Q: What does ML-r2SCAN give for a-ITO (Sn:In = 66:34) (remark: a learned potential made the glass)?
A: The dielectric constant κ (static) is 15.2.